Surrogate-model predictions

[ML-estimated r2SCAN+rVV10] Fddd TiSi2(001) on Pnma Sr2Ge(010) (remark: this method failed a lab check: work of separation): work of separation W_sep = 1.74 J/m^2
[ML-estimated r2SCAN+rVV10] NbRu (101) [P4/mmm]/RuO2 (100) [P42/mnm]: work of separation W_sep = 4.74 J/m^2
[ML-estimated r2SCAN+rVV10] Fm-3m Ir2P(100) on I-4 ZnIn2Te4(100) (remark: this method failed a lab check: work of separation): work of separation W_sep = 1.93 J/m^2
[ML-estimated r2SCAN+rVV10] In (001) [I4/mmm]/Ag (110) [Fm-3m]: work of separation W_sep = 1.74 J/m^2
[ML-estimated r2SCAN+rVV10] HoMg (110) [Pm-3m]/SrAg5 (11-21) [P6/mmm]: work of separation W_sep = 2.01 J/m^2
[ML-estimated r2SCAN+rVV10] HfSe3 (10-1) [P21/m]/InI (010) [Cmcm]: work of separation W_sep = 0.36 J/m^2
[ML-estimated r2SCAN+rVV10] Fm-3m Al(100) on C2/m TaSb2(001): work of separation W_sep = 2.59 J/m^2
[ML-estimated r2SCAN+rVV10] PdCu3 (110) [Pm-3m]/BaI2 (100) [Pnma] (remark: this method failed a lab check: work of separation): work of separation W_sep = 0.81 J/m^2
[ML-estimated r2SCAN+rVV10] Ru5Si3 (110) [Pbam]/ScAl3 (110) [Pm-3m]: work of separation W_sep = 4.41 J/m^2
[ML-estimated r2SCAN+rVV10] TiSb2 (110) [I4/mcm]/Zn (0001) [P63/mmc]: work of separation W_sep = 1.2 J/m^2
[ML-estimated r2SCAN+rVV10] Ga4GeO8 (20-1) [C2/m]/Sb2Te3 (0001) [R-3m]: work of separation W_sep = 0.32 J/m^2
[ML-estimated r2SCAN+rVV10] Pm-3n V3Sb(100) on P4132 Nb3Al2C(100): work of separation W_sep = 4.47 J/m^2
[ML-estimated r2SCAN+rVV10] PtCoO2 (0001) [R-3m]/CaCd2Sb2 (01-11) [P-3m1] (remark: this method failed a lab check: work of separation): work of separation W_sep = 3.13 J/m^2
[ML-estimated r2SCAN+rVV10] LiPb (10-11) [R-3m]/InGaN2 (100) [Pmc21] [wurtzite (11-20)] (remark: this method failed a lab check: work of separation): work of separation W_sep = 1.85 J/m^2
[ML-estimated r2SCAN+rVV10] Hf(0001) on N-ended Ta2N(0001) (ε-Fe2N structure) (remark: this method has passed no lab check, and failed one on pairs that react): work of separation W_sep = 5.42 J/m^2
[ML-estimated r2SCAN+rVV10] Pm-3m ScRh3(100) on I-4 Cu2ZnSnSe4(001) (remark: this method failed a lab check: work of separation): work of separation W_sep = 2.72 J/m^2
[ML-estimated r2SCAN+rVV10] R-3m Al4C3(0001) on Fm-3m YN(100): work of separation W_sep = 1.04 J/m^2
[ML-estimated r2SCAN+rVV10] Pm-3m ZrRh3(110) on Pm-3m Sc3InN(110): work of separation W_sep = 3.94 J/m^2
[ML-estimated r2SCAN+rVV10] Im-3m Mo(100) on P6/mmm FeSn(20-21): work of separation W_sep = 3.51 J/m^2
[ML-estimated r2SCAN+rVV10] CdSe (11-20) [P63mc]/GeO2 (10-11) [P3121]: work of separation W_sep = 0.72 J/m^2
[ML-estimated r2SCAN+rVV10] Pm-3n Mo3Si(100) on I41/a SrWO4(001) (remark: this method failed a lab check: work of separation): work of separation W_sep = 1.01 J/m^2
[ML-estimated r2SCAN+rVV10] Fm-3m Ir(111) on I4/mcm Pt3Ge(211): work of separation W_sep = 3.89 J/m^2
[ML-estimated r2SCAN+rVV10] NdB6 (111) [Pm-3m]/Zr3Al3C5 (0001) [P63/mmc]: work of separation W_sep = 2.33 J/m^2
[ML-estimated r2SCAN+rVV10] Ru7B3 (0001) [P63mc]/MgBr2 (0001) [P-3m1] (remark: this method failed a lab check: work of separation): work of separation W_sep = 0.66 J/m^2